Learned estimates of DFT results for real and hypothetical materials

When a (110)-oriented surface of Sc3CoO6 (Cmc2_1, orthorhombic) is calculated with ML-r2SCAN, the H adsorption energy (r2SCAN) is -0.9 eV.
When amorphous arsenic-phosphorus-tellurium (50 at.% As, 4 at.% P and 46 at.% Te) is calculated with ML-r2SCAN+rVV10 (remark: a learned potential made the glass), the Young's modulus (Y) is 21 GPa.
We ran ML-DD-RSH-CAM on Li replacing Mg in ordered MgTe0.5Se0.5 (P3m1, trigonal) (remark: further charges may be stable) and found that its (+1/0) charge transition level above the VBM is 0.2 eV.
We ran ML-r2SCAN on a dilute Sn dopant in manganese (I-43m, cubic) and found that its solution energy referenced to the solute's elemental chemical potential is -0.3 eV.
We ran ML-r2SCAN on Al21Ga3Rh7Pb (R3, rhombohedral) and found that its unscreened plasma frequency is 2.8 eV.
When cesium hexafluoroarsenate (Pc, monoclinic) is calculated with ML-r2SCAN, the electronic dielectric constant is 1.9.
We ran ML-r2SCAN on a (100)-oriented surface of ZnBeTe2 (Pmn2_1, orthorhombic) and found that its ionization energy is 5.5 eV.
When the (112) surface of Hf2NbC2 (C2/m) is calculated with ML-PBEsol, the vacuum work function is 3.9 eV.
When Ti2PdAl (P4/mmm) is calculated with ML-r2SCAN, the unscreened plasma frequency is 4.2 eV.
When the La0.5Y0.5Al0.5Ga0.5O3/KxAg1−xNbO3 (x = 0.5) heterojunction, pseudomorphic on Ba0.5Sr0.5TiO3(001) is calculated with an ML model of a dielectric-dependent hybrid with spin–orbit coupling (remark: this method failed a lab check), the CBO (K0.5Ag0.5NbO3 − La0.5Y0.5Al0.5Ga0.5O3) is -3.4 eV.
When amorphous gallium-selenium-sulfur (9 at.% Ga, 87 at.% Se and 4 at.% S) is calculated with ML-r2SCAN with HSE06's shift (remark: a learned potential made the glass; this method failed a lab check), the estimated Eg (Tauc) is 1.4 eV.
We ran ML-r2SCAN+U on Ca3MgMn8F24 (P1, triclinic) (remark: without LO-TO splitting) and found that its ω_max(Γ) is 488 cm^-1.
When the I4/mmm In(101)/R-3c CaCO3(0001) interface is calculated with ML-r2SCAN+rVV10 with HSE06 band edges (remark: this method failed a lab check), the electron barrier height is 3.4 eV.
When LiBa2InO4 (P2_1/m, monoclinic) (at 300 K) is calculated with ML-r2SCAN+rVV10, the kL (no isotope scattering) is 2.3 W/(m·K).
We ran ML-r2SCAN with HSE06's shift on amorphous Sr77Nb17Al6 oxide (remark: a learned potential made the glass; this method failed a lab check) and found that its estimated Eg (Tauc) is 4.4 eV.
When the ML WS2/In(101) interface is calculated with ML-r2SCAN+rVV10 with HSE06 band edges (remark: this method failed a lab check), the electron barrier height is 0.3 eV.
We ran an ML model of the study of a defect (r2SCAN, against HSE06's band edges) on a vacant In site in In4SnSe8 (I-4, tetragonal) (remark: further charges may be stable) and found that its defect formation energy for a midgap Fermi level, minimized over the allowed atomic chemical potentials is 1.6 eV.
We ran ML-r2SCAN+rVV10 on amorphous germanium-antimony-sulfur (33 at.% Ge, 26 at.% Sb and 41 at.% S) (remark: a learned potential made the glass) and found that its E_form is -0.1 eV per atom.
We ran ML-r2SCAN with HSE06 band edges on Ge replacing C in Al2CS (P-4m2, tetragonal) (in the growth that favours it most) (remark: further charges may be stable) and found that its ΔHf (EF = E_VBM + Eg/2) is 1.6 eV.
We ran ML-r2SCAN+U on gold(III) oxide (C2/m, monoclinic) and found that its ΔHf is -0.2 eV per atom.
We ran ML-r2SCAN on Zn3NiGa (Pmmn) and found that its shear elastic modulus is 45 GPa.
We ran ML-r2SCAN on Sc5Rh6Ga (Cmmm) and found that its unscreened plasma frequency is 3.0 eV.
When Ac migration by the vacancy mechanism in AcInO3 (P63cm) (charge: 3, path: the easiest) is calculated with ML-r2SCAN on a learned potential's paths, the diffusion energy barrier is 2.5 eV.
We ran ML-r2SCAN on Sn3Pt3Rh5W (Amm2, orthorhombic) and found that its electron-phonon resistivity at 300 K is 49 micro-ohm cm.
We ran ML-r2SCAN on Sc4AgP (F-43m) and found that its unscreened plasma frequency is 1.2 eV.
When amorphous Sb62Si14Te20Se4 is calculated with ML-r2SCAN with HSE06's shift (remark: a learned potential made the glass; this method failed a lab check), the estimated Eg (Tauc) is 0.3 eV.
When amorphous Si35.5Zr1.5O40.9N22 is calculated with ML-r2SCAN+rVV10 (remark: a learned potential made the glass), the Young's modulus (Y) is 127 GPa.
When Cu5Au6Zn (Immm, orthorhombic) is calculated with ML-r2SCAN, the estimated electronic band gap is 0.0 eV.
We ran ML-r2SCAN+rVV10 on Fm-3m Li3Sb(110) covered by I4/mmm Cs2HgO2(001) (remark: this method failed a lab check) and found that its work of separation is 0.2 J/m^2.
When the (110) surface of Zn2HfO4 (P4122) is calculated with ML-r2SCAN+rVV10, the ionization energy is 6.1 eV.
When amorphous Si20.9Y18.5O42.4N18.2 is calculated with ML-r2SCAN (remark: a learned potential made the glass), the estimated E_gap (incl. tail states) is 3.6 eV.
When InGaAl2Sb4 (I-42m) is calculated with ML-HSE06+D3, the estimated electronic band gap is 1.3 eV.